Predictions of a model fitted to DFT for materials that may not exist (not simulated directly):

a-Bi–B–Si–O (19.5 at.% Bi, 10.3 at.% B, 8.4 at.% Si and 61.7 at.% O) | ML-r2SCAN+rVV10 (remark: a learned potential made the glass) | Young's modulus: 50 GPa
Ga$_{0.25}$In$_{0.75}$As/Cd$_{0.3125}$Hg$_{0.6875}$Se interface on a (001) InP substrate | ML-HSE06 + SOC (remark: this method failed a lab check) | electron barrier from the first layer into the second: -0.5 eV